ML-HSE06 with spin–orbit coupling gives GaAs0.625P0.375/InP on AlP(110) (remark: this method failed a lab check) an electron barrier from the first layer into the second of -0.59 eV.

ML-HSE06 with spin–orbit coupling gives the interface of In0.75Al0.25P with In0.9375Ga0.0625As0.3125P0.6875 (substrate: InP(001)) (remark: this method failed a lab check) an electron barrier from the first layer into the second of -0.49 eV.

ML-HSE06 with spin–orbit coupling predicts that the interface of Zn0.375Mg0.625Te with Hg0.375Mg0.625S0.4375Te0.5625 (substrate: MgSe0.5625Te0.4375(001)) (remark: this method failed a lab check) has an electron barrier from the first layer into the second of -1.15 eV.

ML-HSE06 with spin–orbit coupling gives the interface of In0.125Al0.1875Ga0.6875As with ZnSe0.5625Te0.4375 (substrate: Si0.375Ge0.625(001)) (remark: this method failed a lab check) an electron barrier from the first layer into the second of 0.33 eV.

ML-HSE06 with spin–orbit coupling predicts that the interface of ZnS0.25Se0.4375Te0.3125 with Hg0.0625Zn0.9375S0.6875Te0.3125 (substrate: AlAs0.125P0.875(001)) (remark: this method failed a lab check) has an electron barrier from the first layer into the second of -0.15 eV.

ML-HSE06 with spin–orbit coupling gives AlAs0.9375P0.0625/Hg0.5625Zn0.4375S0.6875Se0.3125 on Hg0.4375Mg0.5625Se(110) (remark: this method failed a lab check) an electron barrier from the first layer into the second of -1.13 eV.

ML-HSE06 with spin–orbit coupling predicts that the interface of In0.375Ga0.625As with Al0.375Ga0.625As (substrate: GaAs(001)) (remark: this method failed a lab check) has an electron barrier from the first layer into the second of 0.64 eV.

ML-HSE06 with spin–orbit coupling gives the interface of Al0.125Ga0.875As0.5625P0.4375 with In0.75Ga0.25P (substrate: Ge(110)) (remark: this method failed a lab check) an electron barrier from the first layer into the second of -0.24 eV.

ML-HSE06 with spin–orbit coupling predicts that Hg0.1875Cd0.25Mg0.5625Te/CdTe on CdTe(001) (remark: this method failed a lab check) has an electron barrier from the first layer into the second of -0.23 eV.

ML-HSE06 with spin–orbit coupling predicts that AlAs0.9375P0.0625/Al0.5Ga0.5As on In0.125Al0.25Ga0.625As(110) (remark: this method failed a lab check) has an electron barrier from the first layer into the second of 0.20 eV.

ML-HSE06 with spin–orbit coupling gives the interface of In0.375Ga0.625As with Al0.0625Ga0.9375As (substrate: GaAs(110)) (remark: this method failed a lab check) an electron barrier from the first layer into the second of 0.29 eV.

ML-HSE06 with spin–orbit coupling gives the interface of MgS0.4375Se0.375Te0.1875 with Al0.6875Ga0.3125As0.5625P0.4375 (substrate: In0.1875Al0.8125As(001)) (remark: this method failed a lab check) an electron barrier from the first layer into the second of -0.35 eV.

ML-HSE06 with spin–orbit coupling gives the interface of In0.375Ga0.625As with In0.625Al0.375As (substrate: In0.375Ga0.625As(001)) (remark: this method failed a lab check) an electron barrier from the first layer into the second of 0.31 eV.

ML-HSE06 with spin–orbit coupling predicts that the interface of AlP with InAs (substrate: GaSb(001)) (remark: this method failed a lab check) has an electron barrier from the first layer into the second of -0.47 eV.

ML-HSE06 with spin–orbit coupling gives the interface of AlAs0.5625Sb0.4375 with In0.375Ga0.625As (substrate: GaSb(001)) (remark: this method failed a lab check) an electron barrier from the first layer into the second of -0.92 eV.

ML-HSE06 with spin–orbit coupling predicts that the interface of In0.1875Ga0.8125Sb with In0.9375Ga0.0625As (substrate: InAs(001)) (remark: this method failed a lab check) has an electron barrier from the first layer into the second of -0.83 eV.